the TlSiTe3 bilayer was studied in ML-r²SCAN+rVV10 (remark: this method failed a lab check), where its separation energy per unit area equals 0.307 J/m^2.

amorphous Mg0.62Si0.38OxNy (N/(N+O) = 0.16) was studied in ML-r2SCAN (remark: a learned potential made the glass), where its predicted E_g (with band tails) equals 3.30 eV.

Within ML-r2SCAN, an Yb3Si5 contact on 3C-SiC (110) is found to have an interface energy per unit area of 2.29 J/m^2.

Within ML-r2SCAN, NaLi2Ta3Sn3O15 (space group R-3m) (remark: without LO-TO splitting) is found to have a top zone-centre optical mode of 903 cm⁻¹.

V_{Ge} (q = 0) in Ba4GeTe2 (space group Pbam, no. 55) (Ge-rich) was studied in ML-r²SCAN+rVV10, where its defect formation energy equals 1.88 eV.

As on Br's site in LiBa2BrO6 (space group Fm-3m) was studied in ML-HSE06 (remark: further charges may be stable), where its charge-state transition level (0/+1) referenced to the VBM equals 0.53 eV.

SrBi2O4 (space group C2/c, no. 15) (at 300 K) was studied in ML-r²SCAN+U, where its lattice thermal conductivity κ_pure of isotopically pure material equals 2.01 W/m-K.

amorphous As43Ge20Se14Te23 was studied in ML-HSE06 (remark: a learned potential made the glass), where its predicted electronic gap not counting tail states equals 1.54 eV.